Surrogate-model predictions

## bulk 2H-MoS2, Se on S's site next to Y on Mo's site
ML-predicted HSE06 results
binding energy for all-neutral constituents: -0.01 eV

## BN [F-43m], Ga on the B sublattice and a vacant B site side by side
surrogate HSE06 results
binding energy for all-neutral constituents: 0.65 eV